{"formula": "a-Al0.44Ta0.32Sn0.24O1.94", "xc": "ML-r²SCAN with HSE06's shift", "remark": "a learned potential made the glass; this method failed a lab check", "estimated Tauc optical gap [eV]": 4.48}
{"formula": "ZrRuSi on c-BN(110)", "xc": "ML-r²SCAN with HSE06 band edges", "remark": "this method failed a lab check", "electron barrier height [eV]": 3.05}
{"formula": "ZnLaH", "sg": "Cmcm", "xc": "ML-HSE", "estimated energy gap [eV]": 0.00}
{"formula": "Ca4SiP4", "sg": "P-43n", "case": "(110) surface", "xc": "ML-r²SCAN+rVV10", "VBM depth below vacuum [eV]": 3.36}
{"formula": "Ni(001)/Mo2N(100) (anti-anatase type) stack", "xc": "ML-r²SCAN+rVV10", "remark": "this method failed a lab check", "work of separation (WoS) [J m-2]": 4.00}
{"formula": "Pnma Cr3C2(001) on P-3m1 CaMg2N2(0001)", "xc": "ML-r²SCAN+rVV10 with HSE06 band edges", "remark": "this method failed a lab check", "electron barrier height [eV]": 1.65}
{"formula": "HgLiI3", "sg": "P1", "xc": "ML-r²SCAN+rVV10", "formation energy from the elements [eV atom⁻¹]": -0.72}
{"formula": "Ti (titanium)", "sg": "P63/mmc", "case": "Ge at infinite dilution", "xc": "ML-r²SCAN", "heat of solution ΔH_sol from the pure element [eV]": -1.35}
{"formula": "stack with a mixed oxide of silver (75%) and aluminum (25%) between amorphous SiO2 and amorphous HfO2", "xc": "ML-r²SCAN", "remark": "a learned potential made the glass; this method failed a lab check; the HfO2 is largely crystalline", "threshold voltage shift [V]": -0.799}
{"formula": "LiTaF6 (lithium hexafluorotantalate)", "sg": "R-3", "case": "tungsten on the tantalum site (WTa)", "xc": "ML-HSE", "remark": "further charges may be stable", "charge-state transition level (−/0) referenced to the VBM [eV]": 6.90}
{"formula": "La6Y3InGaPt3", "sg": "Pmm2", "xc": "ML-r²SCAN", "plasma frequency ω_p [eV]": 2.11}
{"formula": "Bi6Zn2MgS12", "sg": "P21/c", "xc": "ML-r²SCAN+rVV10", "r2SCAN-BTE orientationally averaged lattice thermal conductivity at 300 K in the isotopically pure limit [W/(m·K)]": 0.98}